Machine-learning estimates, not calculations

According to ML-predicted r2SCAN+rVV10, the scandium(0001)/quartz-type silica(0001) interface (remark: this method failed a lab check: a work of adhesion's change between two substrates) has a work of separation of 0.39 J/m².

According to ML-predicted r2SCAN+rVV10, the CuZn(110)/dimolybdenum boride (101) interface (remark: this method has passed no lab check, and failed one on pairs that react) has a work of separation of 3.5 J/m².